Rough figures, taken from calculations and perturbed at random

With approximate DFT (r2SCAN), we obtain for Bi migration by the vacancy mechanism in SiC (F-43m) (3C, on Si's site, paired with a vacancy of Si, charge 0, unpaired electrons: 1) (remark: The lowest form's or the saddle's largest moves, in the smaller cell and then in HSE06, add up to over 0.8 Å, so HSE06's value is less sure) a migration barrier (in all three dimensions) of 5.01 eV.

Calculations on interstitial bromine (Br_i) diffusion in polar orthorhombic hafnia (1- charge state) with approximate DFT (r2SCAN) (remark: In r2SCAN a form with the displaced host atom further from the guest, or the host further rearranged, lies up to 0.3 eV below the lowest compact form) yield a migration barrier (along [0 0 1]) of 1.93 eV.

Calculations on Sn migration by the vacancy mechanism in Mo (Im-3m) (bcc, on Mo's site, paired with a vacancy of Mo) with approximate DFT (r2SCAN) yield a migration barrier (in all three dimensions) of 1.86 eV.

With approximate DFT (r2SCAN), we obtain for interstitial germanium (Ge_i) diffusion in zincblende zinc sulphide (2+ charge state) (remark: The lowest form's or the saddle's largest moves, in the smaller cell and then in HSE06, add up to over 0.8 Å, so HSE06's value is less sure) a migration barrier (in all three dimensions) of 0.67 eV.

With approximate DFT (r2SCAN), we obtain for interstitial ruthenium (Ru_i) diffusion in monoclinic zirconium dioxide (1+ charge state, unpaired electrons: 1) a migration barrier (within the (1 0 0) plane) of 3.12 eV.

With approximate DFT (r2SCAN), we obtain for migration of the F_O–V_O pair in β-gallium(III) oxide (3+ charge state) (remark: The guest and the vacancy have formal charges of one sign, so they may repel, and be kept together only by the definition) a migration barrier (along [0 1 0]) of 1.44 eV.

With approximate hybrid DFT (HSE06), we obtain for migration of the F_N–V_N pair in hexagonal boron nitride (3+ charge state) (remark: r2SCAN's barrier changed by -0.39 eV from the smaller supercell to the larger, so it may not be converged in the cell's size; The guest and the vacancy have formal charges of one sign, so they may repel, and be kept together only by the definition; At the highest saddle the closed shell isn't the lowest electronic state) a migration barrier (in all three dimensions) of 4.87 eV.